These calculated values have been blurred a little, so none is exact

monoclinic HfO2, S_O-Sr_Hf pair / approximate HSE06 / binding energy evaluated at the conduction band's bottom: 0.5 eV
α-quartz SiO2, C on Si's site next to interstitial Na / approximate HSE06 (remark: C_Si–Na_i can rearrange into a lower defect) / transition level above valence band (+2/+1): -0.17 eV
4H-SiC, C on Si's site next to Ti on Si's site / approximate HSE06 / binding energy when E_F lies at the conduction band's bottom: 0.53 eV
wurtzite AlN, Ca atom occupying an Al site / approximate HSE06 / thermodynamic charge transition level (0/-1) from the valence band: 0.9 eV
wurtzite GaN, Be substituting for Ga beside As on the N site / approximate HSE06 (remark: As_N–Be_Ga can rearrange into a lower defect) / transition level above valence band (+2/+1): 0 eV
Si-I, nearest-neighbour pair of the Au_Si substitutional defect and Ge substituting for Si / approximate HSE06 (remark: at or just beyond a band edge in HSE06) / +2/+1 ionization level above the VBM: -0.36 eV
HfZrO4 (Pc), substitutional Al on the Hf sublattice next to La substituting for Hf, an ordered alloy / approximate HSE06 (remark: the host may rearrange around Al_Hf–La_Hf(0)) / E_B (neutral): 2.59 eV
orthorhombic Si2N2O, B on Si's site / approximate HSE06 / +1/0 thermodynamic level (from VBM): 0.31 eV
β-Ga2O3, nearest-neighbor pair of a hydrogen interstitial and a lithium atom occupying a gallium site / approximate HSE06 / binding energy (positive if they attract) (Fermi level at mid-gap): 1.59 eV
diamond, complex of a vacancy on the C sublattice and substitutional B on the C site at nearest-neighbour separation / approximate HSE06 / pair binding energy for a Fermi level at mid-gap: 0.89 eV
alpha-SnO (P4/nmm), Na-on-Sn substitution and one F atom in place of a host O atom side by side / approximate HSE06 / complex binding energy with E_F at the conduction band's bottom: 0.55 eV
zinc-blende SiGe, B_Ge-P_Si pair, an ordered alloy / approximate HSE06 (remark: P_Si(+1) can rearrange into a lower defect) / binding energy of the neutral pair: 0.78 eV
zinc-blende GaAs, Zn interstitial [0] / approximate HSE06 / migration barrier (in all three dimensions): 0.97 eV
hafnon (HfSiO4), N_O-Ti_Hf complex / approximate HSE06 (remark: N_O–Ti_Hf(+5) may not be converged; the host may rearrange around N_O–Ti_Hf(+5); N_O(+5) may not be converged; the host may rearrange around N_O(+5)) / Fermi-level-dependent binding energy at the valence band's top: 0.41 eV
zinc-blende ZnSe, vacant Se site as a nearest neighbour of the Li-on-Zn substitution / approximate HSE06 / energy of the +1/-1 transition below the conduction band bottom: 1.18 eV
Al2O3, interstitial Br atom [+1], θ-phase / approximate HSE06 / rate-limiting migration barrier (along [0 1 0]): 0.57 eV
monoclinic ZrO2, N_O-Sc_Zr pair / approximate HSE06 / binding energy (attraction positive) for N_O(-1) + Sc_Zr(-1) → N_O–Sc_Zr(-2): 0.21 eV
Sc2O3 (Ia-3), -2 state of Sn_Sc–V_Sc pair, bixbyite / approximate r2SCAN / energy barrier for diffusion (excluding formation) (in all three dimensions): 2.75 eV
zinc-blende BAs, vacant arsenic site beside silicon on the arsenic site / approximate HSE06 (remark: Si_As–v_As(-2) can rearrange into a lower defect; v_As(-1) can rearrange into a lower defect) / complex binding energy for total charge -2: -0.67 eV
crystalline InGaZnO4, with Ga and Zn ordered in rows, nearest-neighbor pair of a Zn vacancy and N replacing an O atom / approximate HSE06 (remark: N_O–v_Zn(+3) can rearrange into a lower defect; the host may rearrange around N_O–v_Zn(+3); N_O–v_Zn(+2) can rearrange into a lower defect; the host may rearrange around N_O–v_Zn(+2); N_O–v_Zn can rearrange into a lower defect) / ε(+3/+2) − E_V: 1.78 eV
zinc-blende AlAs, -1 state of interstitial N atoms / approximate HSE06 / diffusion barrier (in all three dimensions): 1.99 eV
cubic BN, 0 state of the O interstitial / approximate HSE06 / kinetic barrier to long-range diffusion (in all three dimensions): 2.58 eV
rock-salt MgO, Ti in place of one Mg atom next to a H atom at an interstitial site / approximate HSE06 / binding energy of the complex formed via Ti_Mg(0) + H_i(+1) → Ti_Mg–H_i(+1): 1.45 eV